Estimates, from a fitted model

For each compound: ML-estimated elastic constant C11 [GPa]; ML-estimated heat of formation [eV/atom]; ML-estimated linear thermal expansion coefficient [10⁻⁶ K⁻¹]; ML-estimated coefficient of thermal conductivity [W/(m K)]
B₄.₂₂₂C₀.₉₈Si₀.₀₂: 517 -0.12 3.9 88
SmAlFe₄: 160 -0.18 12.1 11.1
Ni₃.₀₄Al₀.₂₆₄Ga₀.₆₁₆Ti₀.₀₈: 230 -0.33 12.6 19.2
Mo₀.₇₄Re₀.₂₆: 500 -0.01 6.1 25.2
Ag₀.₉₄Tl₀.₀₆Br: 51 -0.51 32.6 0.402
Ti₁.₂Ni₀.₈ (Pm-3m, #221): 210 -0.31 11.7 10.4
SrNi₂Ge₃O₉: 180 -2.00 9.2 2.46
W0.95Se0.05: 450 0.02 5.4 30.3
TmRu4Sb12: 180 -0.33 10.4 2.22
Hg₂Ge₃S₈: 48 -0.40 11.9 1.32
InP₀.₂₅As₀.₇₅ (P6₃mc, #186): 100 -0.32 5.2 8.9